These calculated values have been blurred a little, so none is exact

Within approximate hybrid DFT (HSE06), the Se–vacancy pair moving on the Si sublattice in 3C-silicon carbide (charge state +1, unpaired electrons: 1) is found to have a migration barrier (in all three dimensions) of 6.67 eV.